Surrogate-model predictions

4H-SiC, substitutional manganese on the carbon sublattice beside a B_Si substitution; ML-HSE06 (remark: shallow levels aren't counted); transition level above valence band (+1/0) 1.11 eV
wurtzite GaN, C at an interstitial site as a nearest neighbour of F substituting for N; ML-estimated HSE06 (remark: shallow levels aren't counted); thermodynamic +4/+2 level above the valence band 0.1 eV
α-Al2O3, Mg_Al-Te_O pair; surrogate HSE06 (remark: shallow levels aren't counted); position of the +5/+3 level above the VBM 0.39 eV
HfZrO4 in Pc, As_O-V_O complex, an ordered alloy; estimated HSE06 (remark: shallow levels aren't counted); transition level above valence band (+3/+1) 2.24 eV
anatase (TiO2), one Co atom in an interstitial position directly beside an interstitial Cr atom; surrogate HSE06 (remark: shallow levels aren't counted); thermodynamic +2/+1 level above the valence band 3.35 eV
polar orthorhombic HfO2, Mg substituting for Hf as a nearest neighbour of the Na_i defect; surrogate HSE06 (remark: shallow levels aren't counted); location of ε(+1/-1) above the valence band edge 0.96 eV
diamond, Pd_C substitutional defect next to substitutional B on the C site; ML-predicted HSE06 (remark: shallow levels aren't counted); ε(+1/0) referenced to the valence band edge 1.42 eV
wurtzite AlN in P63mc, Te on N's site next to interstitial Na; ML-predicted HSE06 (remark: shallow levels aren't counted); thermodynamic +3/+2 level above the valence band 0.14 eV
monoclinic ZrO2, Cr_i interstitial paired with an extra, interstitial Fe atom; ML-estimated HSE06 (remark: shallow levels aren't counted); location of ε(+5/+4) above the valence band edge 1.41 eV
β-Si3N4, substitutional Na on the Si sublattice beside substitutional Cd on the Si sublattice; estimated HSE06 (remark: shallow levels aren't counted); E(-4/-5) − E_VBM 3.49 eV
c-BN, Cu_i defect paired with the V_B defect at nearest-neighbour distance; ML-HSE06 (remark: shallow levels aren't counted); transition level above valence band (+2/+1) 0.12 eV
alpha-quartz GeO2 in P3121, N at a site normally held by O directly beside interstitial Fe; ML-HSE06 (remark: shallow levels aren't counted); energy of the +2/+1 transition above the valence band top 1.32 eV
silicon, Si at an interstitial site with an extra Ni atom between lattice sites as its nearest neighbour; surrogate HSE06 (remark: shallow levels aren't counted); (0/-1) level measured from the valence band maximum 1.04 eV
wurtzite BeO, Ga on the Be sublattice paired with substitutional Si on the O site at nearest-neighbour distance; ML-predicted HSE06 (remark: shallow levels aren't counted); -1/-3 thermodynamic level (from VBM) 8.5 eV
bixbyite In2O3, C_i interstitial paired with an extra, interstitial Na atom; ML-HSE06 (remark: shallow levels aren't counted); ε(+4/+3) − E_V 0.97 eV
rhombohedral LaAlO3 in R-3c, W substituting for La adjacent to N on the O sublattice; estimated HSE06 (remark: shallow levels aren't counted); +6/+4 thermodynamic level (from VBM) 0.89 eV
zinc-blende GaAs in F-43m, substitutional Ti on the Ga sublattice paired with a H atom at an interstitial site; estimated HSE06 (remark: shallow levels aren't counted); thermodynamic +1/0 level above the valence band 0.39 eV
bulk 2H-WSe2, Hf_W substitution beside arsenic substituting for tungsten; ML-estimated HSE06 (remark: shallow levels aren't counted); energy of the 0/-1 transition above the valence band top 0.13 eV
cubic Sc2O3 in Ia-3, first-neighbour pair formed by K substituting for Sc and the Li interstitial; ML-estimated HSE06 (remark: shallow levels aren't counted); +2/+1 level relative to the VBM 0.38 eV
beta-Ga2O3, molybdenum atom occupying a gallium site paired with a beryllium atom at an interstitial site; estimated HSE06 (remark: shallow levels aren't counted); thermodynamic charge transition level (+3/+2) from the valence band 2.32 eV
hafnon, HfSiO4, nearest-neighbour configuration of Fe occupying one Hf site and the B_Si substitutional defect; ML-predicted HSE06 (remark: shallow levels aren't counted); 0/-1 ionization level above the VBM 1.46 eV
2H-MoS2, Al on the Mo site next to Be at a Mo site; ML-predicted HSE06 (remark: shallow levels aren't counted); ε(-1/-2) above the valence band maximum 0.51 eV
wurtzite ZnO in P63mc, substitutional N on the O site next to the F_i defect; ML-predicted HSE06 (remark: shallow levels aren't counted); thermodynamic 0/-1 level above the valence band 1.38 eV
A-La2O3, P in place of one O atom paired with a La vacancy; ML-estimated HSE06 (remark: shallow levels aren't counted); E(-3/-4) − E_VBM 3.48 eV
zinc-blende ZnSe in F-43m, complex of an Al_Zn substitution and C in place of one Se atom; ML-HSE06 (remark: shallow levels aren't counted); 0/-1 thermodynamic level (from VBM) 0.58 eV
α-quartz SiO2, nearest-neighbour pair of the N interstitial and an interstitial H atom; ML-estimated HSE06 (remark: shallow levels aren't counted); ε(0/-2) referenced to the valence band edge 7.14 eV
rock-salt MgO, missing Mg atom beside As at an O site; estimated HSE06 (remark: shallow levels aren't counted); transition level above valence band (+3/+1) 1.35 eV
zircon-type ZrSiO4, substitutional Mg on the Zr sublattice paired with a V_Si vacancy; surrogate HSE06 (remark: shallow levels aren't counted); +1/0 charge-state transition energy above the VBM 0.41 eV
zinc-blende InP, carbon on the indium site paired with a cobalt atom at an interstitial site; ML-estimated HSE06 (remark: shallow levels aren't counted); +2/0 charge-state transition energy above the VBM 0.73 eV